These calculated values have been blurred a little, so none is exact.

Note on an interstitial nickel atom paired with a substitutional nitrogen dopant in diamond cubic elemental silicon (remark: the host may rearrange around N_Si–Ni_i(0)): (+/0) donor level above the valence band with approximate HSE06 is about 0.42 eV.
Density functional theory with approximate r2SCAN with HSE06 band edges puts the n-SBH for Ta5Sb4 in contact with silicon(110) (remark: this method failed its lab check) at 0.78 eV.
Method: approximate HSE06; property: Em along [0 0 1]; structure: phosphorus hopping between interstitial positions in disilicon dinitride oxide (Si2N2O) (Cmc2_1, No. 36, orthorhombic, 1- charge state); value: about 1.0 eV.
Question: For In0.375Al0.625Sb/In0.75Ga0.25Sb on InAs0.25Sb0.75(001), what is the ΔEc (second layer relative to the first layer) in approximate HSE06 with spin–orbit coupling? Answer: about -0.83 eV.
Next is an aluminum-for-silicon substitution paired with an aluminum-for-silicon substitution in beta-trisilicon tetranitride (P6_3/m, No. 176), where approximate PBE0 puts the (0/-) acceptor level above the valence band at about 1.5 eV.
In the approximate r2SCAN description of substitutional Sb on the As site at the Al0.25Ga0.75As/GaAs(001) interface (0.78×10¹⁴/cm²), the bulk-to-interface segregation energy ΔE_seg (Al0.25Ga0.75As bulk reference) is -0.2 eV.
The table lists the approximate HSE06 E_bind (neutral pair from neutral constituents, isolated defects minus complex) for a lanthanum-for-aluminum substitution paired with a fluorine-for-oxygen substitution in α-aluminum(III) oxide (R-3c, No. 167) as about 1.2 eV.
The table lists the approximate r2SCAN three-dimensional migration energy for V_O-mediated N_O diffusion in scandium sesquioxide (Sc2O3) (Ia-3, No. 206, bixbyite, 1- charge state) as 2.8 eV.
For a sulfur vacancy paired with an oxygen-for-sulfur substitution in molybdenite (moly disulfide) (P6_3/mmc, No. 194), approximate r2SCAN gives the relative energy of the most stable configuration found at 4.77 Å separation (q = 0, closest pair set to zero) as -0.1 eV.
The approximate HSE06 with spin–orbit coupling prediction for the ΔEv (first layer relative to the second layer) of AlAs/In0.5Al0.5As0.6875P0.3125 on GaAs(001) is -0.36 eV.
For a system consisting of a bilayer with indium monoselenide on top of hafnium nitride iodide (remark: this method failed a lab check: barrier for holes), the approximate r2SCAN+rVV10 with HSE06 band edges ΔEv (bottom layer relative to the top layer) is 1.67 eV.
